Within ML-HSE06+SOC, In0.125Ga0.875Sb/In0.5Al0.125Ga0.375As on AlAs0.3125Sb0.6875(001) (remark: this method failed a lab check) is found to have a valence band step from the second layer to the first layer of 0.73 eV. Hf(0001) on AlF3(11−20) (rhombohedral trifluoride structure) was studied in ML-r2SCAN+rVV10 with HSE06 band edges, where its Ec − EF at the interface equals 2.99 eV. Within ML-r²SCAN, In₂ON (C2/m, monoclinic) is found to have a bulk modulus B0 of 111 GPa. the Nb₉Bi₂AsO₂₈(111̄) surface (C2/m, monoclinic) (from the bulk band edges) was studied in ML-HSE, where its VBM depth below vacuum equals 8.28 eV. Within ML-r²SCAN, Mo alloyed with Br (T = 550 K) is found to have a free energy of solute segregation to grain boundaries of -1.76 eV. LaGe (P6₃/m, hexagonal) was studied in ML-r2SCAN, from the Fermi surface, where its mean plasma energy ħω_p equals 2.12 eV. Ra₂CeO₄ (Pbca, orthorhombic) was studied in ML-HSE, where its shear modulus equals 35.5 GPa. tetragonal Ba₄Sb₂O(001) covered by thortveitite-type In₂Si₂O₇(110) was studied in ML-r2SCAN+rVV10 with HSE06 band edges, where its valence band step from the substrate to the film equals -4.11 eV. Within ML-r²SCAN, Li₃TiAsC₄O₉ (C2, monoclinic) (temp. 300 K) is found to have a lattice thermal conductivity κ_pure of isotopically pure material of 1.46 W/m-K. Within ML-r2SCAN+rVV10 with HSE06 band edges, I-42d CuAlTe2(110) on Fm-3m HfO2(110) is found to have a valence band step from the substrate to the film of 3.59 eV. Within ML-r²SCAN, Pb₃Zn/a-Al₂O₃ (remark: a learned potential made the glass) is found to have a rigid work of separation of 0.27 J m-2. Pd₃Tc/a-HfO₂, with 4.5 O/nm² at the interface was studied in ML-r²SCAN (remark: a learned potential made the glass), where its rigid work of separation equals 2.40 J m-2. Within ML-r²SCAN, Ba₅CaAu₄ (C2/m, monoclinic) is found to have a formation energy per atom of -0.63 eV per atom. Within ML-r2SCAN+rVV10 with HSE06 band edges, AgMg(110) deposited on α-cristobalite-structured SiO₂(111) is found to have an Ec − EF at the interface of 3.45 eV. Within ML-r2SCAN with HSE06 band edges, Ga vacancy in Rb2GaSb2H2Pt (P21/c) (in the growth that favours it most) (remark: further charges may be stable) is found to have a defect formation energy at mid-gap of 1.66 eV. the ZrFe₂C₂(101) surface (P3̄m1, trigonal) was studied in ML-r²SCAN, where its vacuum work function equals 3.47 eV.